Estimated by a model fitted to DFT

We ran estimated DFT-r2SCAN on diffusion of the N_Si-V_Si complex in 4H-SiC (singly negative) and found that its migration barrier is 5.15 eV.
When Cu migration by the vacancy mechanism in Al2O3 (space group R-3c) (corundum, on Al's site, paired with a vacancy of Al, charge -4) is calculated with ML-predicted DFT-r2SCAN, the migration barrier is 2.26 eV.
We ran ML-DFT-r2SCAN on migration of the palladium interstitial in diamond-cubic C (doubly positive) and found that its migration barrier is 2.14 eV.
We ran ML-estimated DFT-r2SCAN on Se migration by the vacancy mechanism in ZrO2 (space group P21/c) (monoclinic, on O's site, paired with a vacancy of O, charge +2) and found that its migration barrier is 2.35 eV.
When diffusion of the F_As-V_As complex in GaAs (triply positive) is calculated with surrogate DFT-r2SCAN, the migration barrier is 2.25 eV.
We ran ML-DFT-r2SCAN on diffusion of the P_Ni-V_Ni complex in Ni and found that its migration barrier is 1.19 eV.
When migration of the tantalum interstitial in GaN (net charge +4) is calculated with ML-DFT-r2SCAN, the migration barrier is 1.53 eV.
When migration of the iron interstitial in bixbyite Sc2O3 (doubly positive) is calculated with ML-DFT-HSE06, the migration barrier is 1.28 eV.
When diffusion of the Ge_Be-V_Be complex in wurtzite BeO (net charge 0) is calculated with ML-DFT-r2SCAN, the migration barrier is 2.38 eV.
When Bi migration by the interstitial mechanism in HfSiO4 (space group I41/amd) (zircon-type, charge +5) is calculated with ML-DFT-r2SCAN, the migration barrier is 1.6 eV.
We ran estimated DFT-HSE06 on diffusion of the Sr_Zn-V_Zn complex in ZnO (doubly negative) and found that its migration barrier is 1.5 eV.
When migration of the silicon interstitial in zinc-blende ZnS (doubly negative) is calculated with ML-predicted DFT-HSE06, the migration barrier is 0.94 eV.
We ran ML-DFT-r2SCAN on Ca migration by the interstitial mechanism in WS2 (space group P63/mmc) (bulk 2H, charge +2) and found that its migration barrier is 1.4 eV.
We ran ML-estimated DFT-HSE06 on migration of the bismuth interstitial in α-quartz GeO2 (singly negative) and found that its migration barrier is 0.96 eV.
When migration of the phosphorus interstitial in orthorhombic Si2N2O (net charge +5) is calculated with ML-estimated DFT-r2SCAN, the migration barrier is 2.2 eV.
When diffusion of the Si_As-V_As complex in ordered zinc-blende In0.5Ga0.5As (net charge 0) is calculated with ML-predicted DFT-r2SCAN, the migration barrier is 2.38 eV.
We ran surrogate DFT-HSE06 on Re migration by the vacancy mechanism in MgO (space group Fm-3m) (rock-salt, on Mg's site, paired with a vacancy of Mg, charge -2) and found that its migration barrier is 2.85 eV.
When Mn migration by the interstitial mechanism in SnO (space group P4/nmm) (tetragonal, charge 0) is calculated with ML-DFT-HSE06, the migration barrier is 0.73 eV.
We ran ML-estimated DFT-r2SCAN on Sc migration by the interstitial mechanism in HfO2 (space group Pca21) (polar orthorhombic, charge +1) and found that its migration barrier is 2.31 eV.
We ran surrogate DFT-r2SCAN on migration of the manganese interstitial in Ge (net charge 0) and found that its migration barrier is 0.32 eV.
When migration of the ruthenium interstitial in hexagonal BN (doubly positive) is calculated with estimated DFT-HSE06, the migration barrier is 0.69 eV.
We ran ML-predicted DFT-HSE06 on migration of the carbon interstitial in CdTe (doubly negative) and found that its migration barrier is 1.01 eV.
We ran estimated DFT-r2SCAN on migration of the palladium interstitial in bixbyite In2O3 (net charge 0) and found that its migration barrier is 0.8 eV.
We ran ML-DFT-r2SCAN on Ca migration by the vacancy mechanism in Nb (space group Im-3m) (bcc, on Nb's site, paired with a vacancy of Nb) and found that its migration barrier is 1.19 eV.